Surrogate-model predictions

compound, case, functional, migration barrier [eV]
bixbyite Sc2O3, "vanadium interstitial migration, charge state +2", ML-predicted HSE, 2.28